Every entry in this file is a machine-learned estimate of what the listed functional would return, not a calculated or measured result. Some random noise has been added.

The complex binding energy (sum of the two neutral formation energies minus that of the neutral pair) for the nearest-neighbour configuration of Ag at an interstitial site and Ta on a host lattice site in Ge, according to estimated HSE06, is 1.0 eV.
The estimated HSE06 data give the pairing energy (isolated neutral defects minus neutral pair, positive if bound) for a pair of adjacent defects in fluorite CeO2 comprising Ni at an interstitial site and the H_O substitutional defect as about 2.1 eV.
Property: neutral-pair binding energy; system: a single P atom replacing Ga with interstitial O as its nearest neighbour in InGaZnO4 (P2/m); estimated HSE06 value: 2.21 eV.
For a layer of Cr(110) on a substrate of La2O3(0001) (A-type sesquioxide structure) with Cl at a coverage of 3/4 ML sandwiched between them (remark: this method failed a lab check: a work of adhesion's change between two substrates), estimated r2SCAN+rVV10 gives the work of separation (relaxed, with the impurity staying on whichever surface gives the lower energy) as 0.8 J/m².
As for the Au(111)/C40-type NbSi2(11-21) interface after the addition of S at a dose of 2.6e14 cm^-2 (remark: this method has passed no lab check, and failed one on pairs that react), the work of separation with estimated r2SCAN+rVV10 comes out at 1.5 J/m².
System: the C_Si substitutional defect sitting between the amorphous Ta0.6Si0.4O2.3 film and the Si(001) surface (remark: an idealized interface; a learned potential made the glass); functional: estimated r2SCAN; dopant segregation energy (best interface site relative to the semiconductor interior, negative if the interface is preferred): -0.8 eV.
We consider the nearest-neighbour pair of an interstitial Ni atom and the Bi-on-Si substitution in SiGe (F-43m), for which the estimated HSE06 binding energy (energy released when two neutral defects form a neutral pair) is about 0.5 eV.
For the segregation energy (negative when the best interface site is more stable than a site inside the semiconductor) for the AuCu3/Si(001) interface with interstitial F (remark: an idealized interface), the estimated r2SCAN value is about -0.88 eV.
The predicted segregation energy (best interface site versus semiconductor bulk, negative values favour pile-up) for a substitutional B atom at the boundary between SiGe(001) and a film of La5Si3 (remark: an idealized interface), using estimated r2SCAN, is -1.0 eV.
We report the estimated r2SCAN+rVV10 relaxed work of separation (impurity left on the energetically preferred surface) for Sb(0001) in contact with TaSi2(10-11) (C40 structure) across an interface containing an amount of Al equivalent to 1.50 ML (remark: this method has passed no lab check, and failed one on pairs that react) as 0.93 J/m².
The table lists the estimated HSE06 pair binding energy (energy of the isolated neutral defects minus that of the neutral pair) for the first-neighbour pair formed by H on a host lattice site and substitutional N in Ge (Fd-3m) as about 1.4 eV.
Going by estimated HSE06, the binding energy (energy released when two neutral defects form a neutral pair) for As at a site normally held by B next to substitutional Si on the N site in cubic BN should be about 3.9 eV.
Method: estimated r2SCAN; property: interface segregation energy (lowest-energy interface site minus semiconductor bulk site); structure: the Al_i defect in the interfacial region of La2Ni3 (relaxed from COD 1540869)/Ge(110) (remark: an idealized interface); value: -3.2 eV.
Checked the estimated r2SCAN interfacial work of separation for the Rh(111)/orthorhombic perovskite-type LaScO3(001) stack with 10.7 atoms/nm² of N between the layers (remark: not checked against measurements) and got 0.42 J/m².
For reference, the estimated r2SCAN+rVV10 relaxed work of separation (impurity left on the energetically preferred surface) for V(110) deposited over an amount of N equivalent to 1/4 ML on fluorite-type PbF2(111) (remark: this method failed a lab check: a work of adhesion's change between two substrates) is about 1.4 J/m².
